{"compound": "BaBiFO2", "space_group": "Cmcm, no. 63", "method": "ML-r²SCAN", "clamped-ion dielectric permittivity ε(∞)": 3.67}
{"compound": "junction between In0.4375Al0.5625As0.875P0.125 and GaAs1−xSbx (x = 0.3125) grown on GaAs0.1875Sb0.8125(110)", "method": "ML-HSE06+SOC", "remark": "this method failed a lab check", "hole barrier from the first layer into the second layer [eV]": -0.60}
{"compound": "film of Ba3W on Al2O3", "method": "ML-r²SCAN", "remark": "a learned potential made the glass", "unrelaxed interfacial separation energy per unit area [J/m^2]": 2.41}
{"compound": "junction between GaAs1−xSbx (x = 0.5) and InxGa1−xAs (x = 0.75) grown on InP(001)", "method": "ML-HSE06+SOC", "remark": "this method failed a lab check", "hole barrier from the first layer into the second layer [eV]": 0.30}
{"compound": "Si-La-Ba-O glass (cation ratio Si:La:Ba = 73:23:4)", "method": "ML-r²SCAN with HSE06's shift", "remark": "a learned potential made the glass; this method failed a lab check", "predicted Tauc optical gap [eV]": 6.54}
{"compound": "AgBaLuSe3", "space_group": "Cc, no. 9", "method": "ML-r²SCAN+rVV10", "electron effective mass [m₀]": 0.61}
{"compound": "CrPd6Sn", "space_group": "P4/mmm, no. 123", "method": "ML-r²SCAN", "predicted E_gap [eV]": 0.00}
{"compound": "AgAuB4Cu2Te8", "space_group": "C2, no. 5", "method": "ML-r²SCAN+rVV10", "hole eff. mass [m₀]": 0.46}
{"compound": "Mn", "space_group": "I-43m, no. 217", "system": "dilute limit of Bi doping", "method": "ML-r²SCAN", "solution energy E_sol (elemental solute reference) [eV]": 0.65}
{"compound": "Pt3Sn(111)/tetragonal zirconia-structured ZrO2(001) interface", "method": "ML-r²SCAN+rVV10 with HSE06 band edges", "electron injection barrier [eV]": 1.57}
{"compound": "Nb-Te-O glass (cation ratio Nb:Te = 67:33)", "method": "ML-r²SCAN with HSE06's shift", "remark": "a learned potential made the glass; this method failed a lab check", "predicted Tauc optical gap [eV]": 3.79}
{"compound": "Hf/Te-doped In2O3 glass (16 cation % Hf and 7 cation % Te)", "method": "ML-r²SCAN with HSE06's shift", "remark": "a learned potential made the glass; this method failed a lab check", "predicted Tauc optical gap [eV]": 2.68}